# ML estimates for known or invented materials

Calculations on c-BN (100) with an AcH2 (111) overlayer, coincidence cell 2 with ML-r²SCAN+rVV10 with HSE06 band edges (remark: this method failed a lab check) yield an electron injection barrier of 2.71 eV.

With ML-r²SCAN+rVV10 with HSE06 band edges, we obtain for AlInN2 (110) [wurtzite (10-10)] with a TaS2 (0001) overlayer (remark: this method failed a lab check) an electron injection barrier of 1.70 eV.

With ML-r²SCAN+rVV10 with HSE06 band edges, we obtain for Pnma Pd3B(010) on Fm-3m AgCl(100) (remark: this method failed a lab check) an electron injection barrier of 1.04 eV.

Calculations on AlWO4 (20-1) with a Sr (10-10) overlayer with ML-r²SCAN+rVV10 with HSE06 band edges (remark: this method failed a lab check) yield an electron injection barrier of 0.29 eV.

With ML-r²SCAN+rVV10 with HSE06 band edges, we obtain for CaCl2 (010) with a Pd3Sn (100) overlayer (remark: this method failed a lab check) an electron injection barrier of 3.44 eV.

Calculations on Ba3TiS5 (001) with a SrMg (110) overlayer with ML-r²SCAN+rVV10 with HSE06 band edges (remark: this method failed a lab check) yield an electron injection barrier of 0.16 eV.

Calculations on Pm-3n V3Sn(111) on Fm-3m CaTe(100) with ML-r²SCAN+rVV10 with HSE06 band edges (remark: this method failed a lab check) yield an electron injection barrier of 0.46 eV.

Calculations on MgNb2O6 (010) with a Re (10-11) overlayer, coincidence cell 3 with ML-r²SCAN+rVV10 with HSE06 band edges (remark: this method failed a lab check) yield an electron injection barrier of 1.05 eV.

Calculations on Zn2SiO4 (11-20) with an Au (100) overlayer with ML-r²SCAN+rVV10 with HSE06 band edges (remark: this method failed a lab check) yield an electron injection barrier of 2.09 eV.

With ML-r²SCAN+rVV10 with HSE06 band edges, we obtain for P-3m1 HfTe2(0001) on Pc Ag2ZnSiO4(010) (remark: this method failed a lab check) an electron injection barrier of 0.88 eV.

Calculations on P4/mmm TiAlN2(001) [rock salt (100)] on F-43m ZnSe(110) with ML-r²SCAN+rVV10 with HSE06 band edges (remark: this method failed a lab check) yield an electron injection barrier of 0.40 eV.

With ML-r²SCAN+rVV10 with HSE06 band edges, we obtain for hexagonal GaN (10-10) with a Nb3Pt (100) overlayer (remark: this method failed a lab check) an electron injection barrier of 0.98 eV.

Calculations on AlWO4 (20-1) with a bcc W (110) overlayer with ML-r²SCAN+rVV10 with HSE06 band edges (remark: this method failed a lab check) yield an electron injection barrier of 0.38 eV.

Calculations on P63/mmc MnAs(10-10) on F-43m GaP(100), fit 2 with ML-r²SCAN+rVV10 with HSE06 band edges (remark: this method failed a lab check) yield an electron injection barrier of 1.45 eV.

With ML-r²SCAN+rVV10 with HSE06 band edges, we obtain for Pm-3m SmRh(110) on I-42d AgAlTe2(110) (remark: this method failed a lab check; 4f levels left out) an electron injection barrier of 0.80 eV.

With ML-r²SCAN+rVV10 with HSE06 band edges, we obtain for P4/mmm CoPt(001) on I4/mmm Bi2O2Se(112) (remark: this method failed a lab check) an electron injection barrier of -0.48 eV.